Within ML-r2SCAN+rVV10, Cu8Si7Ni9O31 [C222_1, No. 20] is found to have an electron effective mass of 11.7 m_e.